Compound; Space group; Case; Functional; Lattice thermal conductivity without isotope scattering [W m-1 K-1]
MgZnCdTeSe2; Cc, monoclinic; at 300 K; ML-r2SCAN+rVV10; 5.0
AgBa3NbO6; R-3c; at 300 K; ML-r²SCAN; 1.52